At the ML-r2SCAN+rVV10 level, a-Ag32Ge14Te28Se26 (remark: a learned potential made the glass) shows a mass per unit volume of 6.42 g/cm³.
According to ML-r2SCAN, Sr2Nb2O5 (Ibam) has a predicted Eg of 0.00 eV.
According to ML-HSE06, Cr7CuBa24O48 (P1, triclinic) has a predicted Eg of 1.16 eV.
According to ML-r2SCAN, BeScCrS4 (I4122) has a rigidity modulus of 46.9 GPa.
At the ML-r2SCAN level, Ir11AuIn (C2/m, monoclinic) shows a Drude plasma frequency of 4.20 eV.
At the ML-r2SCAN level, PaSc3SbS (Immm, orthorhombic) shows a formation enthalpy of -1.06 eV per atom.
At the ML-HSE06 with spin–orbit coupling level, the junction between In0.25Al0.125Ga0.625As and MgS0.375Se0.3125Te0.3125 grown on InP(001) (remark: this method failed a lab check) shows a hole barrier from the first layer into the second layer of 1.09 eV.
According to ML-r2SCAN, a neutral Rh vacancy in Rh3GeC (I4/mcm) (Rh-rich) has a formation energy E_f of 0.80 eV.
According to ML-r2SCAN, TlNbK7O3F7 (R-3, rhombohedral) has a me* of 3.2 m₀.
According to ML-r2SCAN, a dilute Ta dopant in fcc magnesium metal has an E_sol relative to the pure solute element of 1.51 eV.
According to ML-r2SCAN, the (110) surface of Fr2CdSnSe2S2 (C2) has a surface energy per unit area of 0.18 J m⁻².
At the ML-r2SCAN+rVV10 with HSE06 band edges level, Mg on Na's site in Na2AuSb (Cmcm) (in the growth that favours it most) (remark: further charges may be stable) shows a ΔHf (EF = E_VBM + Eg/2) of 0.44 eV.
At the ML model of the study of a defect (r2SCAN, against HSE06's band edges, with one trapped carrier's self-interaction removed) level, a missing S atom (v_S) in TiCa2S4 (Imma, orthorhombic) (remark: further charges may be stable) shows a defect formation enthalpy at mid-gap EF under the growth conditions most favourable to the defect of -0.09 eV.
At the ML-r2SCAN level, Y2Fe3Ga5 (P2) shows a predicted Eg of 0.00 eV.
According to ML-r2SCAN, ZrCrAgS4 (P-3m1) has a rigidity modulus of 20.6 GPa.
At the ML-HSE06 level, HgRb3GeCl9 (P-1, triclinic) shows an ε∞ of 2.87.
At the ML-r2SCAN+rVV10 level, Ca3Si4O10F2 (Cc, monoclinic) shows a predicted Eg of 5.75 eV.
According to ML-r2SCAN, Mg4GaAg2Ge8Ru (R-3m, rhombohedral) has a rigidity modulus of 28.2 GPa.
According to ML-r2SCAN, Ho4Ge15Te18S2 (Ima2) (remark: 4f levels left out) has a predicted Eg of 0.78 eV.
According to ML-r2SCAN, ScSn2 on ZnTe(001) has an interfacial energy σ of -0.07 J m⁻².
At the ML-r2SCAN level, Pd9Zn3C (P21/c) shows a rigidity modulus of 45.9 GPa.
According to ML-r2SCAN with hybrid band edges, an a-Ti0.8Si0.2O2 gate dielectric on Ge (remark: a learned potential made the glass; this method failed a lab check) has an electron barrier from the semiconductor into the insulator of 1.44 eV.
At the ML-r2SCAN+rVV10 level, amorphous Hf62Y21Si17 oxide (remark: a learned potential made the glass) shows a mass per unit volume of 7.44 g/cm³.
At the ML-r2SCAN on a learned potential's paths level, diffusion of interstitial Te in BiAlCdTe (Pmn2_1, orthorhombic) (path: the easiest) shows an Em of 0.33 eV.
At the ML-r2SCAN level, CuAgF5 (C2/c, monoclinic) shows a me* of 1.41 m₀.
According to ML-r2SCAN, Y5S6 (C2/m, monoclinic) has a predicted Eg of 0.00 eV.
At the ML-r2SCAN with HSE06 band edges level, antisite Ag on the Hg sublattice (Ag_Hg) in wurtzite-stannite SnHgAg2S4 (remark: further charges may be stable) shows a (-/0) acceptor level above the valence band of 0.08 eV.
According to ML-r2SCAN, a (100) slab of Ba3PN (Pnma, orthorhombic) has a VBM depth below vacuum of 1.71 eV.
According to ML-r2SCAN with HSE06 band edges, CaSi on O-terminated diamond(110) (remark: this method failed a lab check) has an electron barrier height of 2.20 eV.
According to ML-r2SCAN, WCuTe3O12 (P2, monoclinic) has a hole effective mass of 7.4 m₀.
According to ML-r2SCAN, BeFeMnTi (F-43m, cubic) has a Drude plasma frequency of 3.99 eV.
At the ML-r2SCAN level, SnAg3P7 (P2_1/m, monoclinic) shows a formation enthalpy of -0.08 eV per atom.